Surrogate-model predictions

PbZr0.5Ti0.5O3/KTaO3 on PbSnO3(001)
functional: an ML model of a dielectric-dependent hybrid+SOC
remark: this method failed a lab check
ΔE_c (KTaO3 relative to PbZr0.5Ti0.5O3): -0.4 eV